AuCo2Ga2 in C2/m | ML-r²SCAN | bulk/shear modulus ratio 2.90
Al4CaNi2Y in Amm2 | ML-r²SCAN | bulk/shear modulus ratio 1.55
AgAuO2 in R-3m | ML-r²SCAN | bulk/shear modulus ratio 5.61
Sr3Rh2Si4 in C2/m | ML-r²SCAN | bulk/shear modulus ratio 1.75
FeGe2LaZn in P4/nmm | ML-r²SCAN | bulk/shear modulus ratio 1.72
ordered AlSb0.25P0.75 in P-43m | ML-r²SCAN+rVV10 | bulk/shear modulus ratio 1.77
Sr2PtRh3Ge4 in P-4m2 | ML-r²SCAN | bulk/shear modulus ratio 4.22
Sc15Cu13Ni3Pt4 in C2/c | ML-r²SCAN | bulk/shear modulus ratio 2.95
Ba2InLuO5 in Cmc21 | ML-r²SCAN+U | bulk/shear modulus ratio 2.03
Tb6CoHf in Pm-3 | ML-r²SCAN | bulk/shear modulus ratio 2.15
Ni2O6TeZn in C2/m | ML-r²SCAN+U | bulk/shear modulus ratio 2.59
Sc4Pd2PtZn in R-3m | ML-r²SCAN | bulk/shear modulus ratio 2.83
BaRu2N6 in P-31m | ML-r²SCAN | bulk/shear modulus ratio 2.90
CoGe12La6Ni2 in P-4m2 | ML-r²SCAN+rVV10 | bulk/shear modulus ratio 1.70
BaGe2Ir5 in Immm | ML-r²SCAN | bulk/shear modulus ratio 2.12
Al6Ga12La6Sc11 in Fm-3m | ML-r²SCAN | bulk/shear modulus ratio 1.57
Ag2F3Mg in P4/mmm | ML-r²SCAN | bulk/shear modulus ratio 3.68
CoGa2O6Pt in I212121 | ML-r²SCAN+U | bulk/shear modulus ratio 2.74
Ag2Bi4La5Se7Ta2 in P-6m2 | ML-r²SCAN | bulk/shear modulus ratio 2.30
Al2Pd2O7 in Fd-3m | ML-r²SCAN | bulk/shear modulus ratio 1.93
Ca3Ni5Si in Imma | ML-r²SCAN | bulk/shear modulus ratio 2.18
B10CrGe12N5Pr2 in Cmmm | ML-r²SCAN | bulk/shear modulus ratio 1.37
Ba6In2MoN13Nb7 in P-42m | ML-r²SCAN | bulk/shear modulus ratio 1.98
Sc4Au in I4/m | ML-r²SCAN | bulk/shear modulus ratio 2.06